Surrogate-model predictions

| formula | theory | ideal work of separation [J/m^2] |
|---|---|---|
| P4/mcc NbTe4(111) on P-62m Pd2Si(10-10) | surrogate r²SCAN+rVV10 | 1.6 |
| Sr3P2O8(0001) [R-3m]/La4Ti3O12(0001) [R-3] interface | surrogate r²SCAN+rVV10 | 1.7 |